At the ML-r2SCAN+rVV10 with HSE06 band edges level, a monoclinic TaAs₂(201̄) contact to orthorhombic InBr(010) (remark: this method failed a lab check) shows a barrier height Φ_Bn of 1.10 eV.
According to ML-r2SCAN+rVV10 with HSE06 band edges, a hexagonal RhTe(101̄1) contact to cubic BaO(100) (remark: this method failed a lab check) has a barrier height Φ_Bn of 1.59 eV.
At the ML-r2SCAN+rVV10 with HSE06 band edges level, Fddd TiSi2(111) on P-3m1 Ge2Sb2Te5(0001) (remark: this method failed a lab check) shows a barrier height Φ_Bn of 0.06 eV.
At the ML-r2SCAN+rVV10 with HSE06 band edges level, a cubic Ta(110) contact to rhombohedral MgTiO₃(0001) (remark: this method failed a lab check) shows a barrier height Φ_Bn of 0.55 eV.
At the ML-r2SCAN+rVV10 with HSE06 band edges level, a cubic TiN(100) contact to cubic CaTe(100) (remark: this method failed a lab check) shows a barrier height Φ_Bn of 0.42 eV.
According to ML-r2SCAN+rVV10 with HSE06 band edges, a cubic NdS(100) contact to orthorhombic SrY₂O₄(100) (remark: this method failed a lab check; 4f levels left out) has a barrier height Φ_Bn of 1.10 eV.
According to ML-r2SCAN+rVV10 with HSE06 band edges, an orthorhombic Pd₃B(001) contact to orthorhombic AlO₂H(100) (remark: this method failed a lab check) has a barrier height Φ_Bn of 3.79 eV.
At the ML-r2SCAN+rVV10 with HSE06 band edges level, an orthorhombic PtSi(101) contact to rhombohedral LiNbO₃(112̄0) (remark: this method failed a lab check) shows a barrier height Φ_Bn of 0.85 eV.
According to ML-r2SCAN+rVV10 with HSE06 band edges, a hexagonal NiSb(0001) contact to rhombohedral RbTbSe₂(0001) (remark: this method failed a lab check; 4f levels left out) has a barrier height Φ_Bn of 2.58 eV.
According to ML-r2SCAN+rVV10 with HSE06 band edges, a tetragonal IrO₂(101) contact to trigonal AlPO₄(0001) (remark: this method failed a lab check) has a barrier height Φ_Bn of 4.26 eV.
According to ML-r2SCAN+rVV10 with HSE06 band edges, Im-3m Na(110) on Cmc21 BaZnF4(010) (remark: this method failed a lab check) has a barrier height Φ_Bn of 0.43 eV.
At the ML-r2SCAN+rVV10 with HSE06 band edges level, P63/mmc PtSb(10-10) on P63cm YInO3(11-20) (remark: this method failed a lab check) shows a barrier height Φ_Bn of 0.62 eV.
According to ML-r2SCAN+rVV10 with HSE06 band edges, a cubic Cu(111) contact to hexagonal SrAgP(101̄4) (remark: this method failed a lab check) has a barrier height Φ_Bn of 0.79 eV.
According to ML-r2SCAN+rVV10 with HSE06 band edges, a trigonal Co₂AlSi₂(011̄1) contact to tetragonal WO₃(001) (remark: this method failed a lab check) has a barrier height Φ_Bn of -0.82 eV.
At the ML-r2SCAN+rVV10 with HSE06 band edges level, a tetragonal NbGa₃(001) contact to orthorhombic CaSO₄(001) (remark: this method failed a lab check) shows a barrier height Φ_Bn of 3.39 eV.
According to ML-r2SCAN+rVV10 with HSE06 band edges, Pm-3m NdHg(100) on P3221 SiO2(10-10) (remark: this method failed a lab check; 4f levels left out) has a barrier height Φ_Bn of 2.54 eV.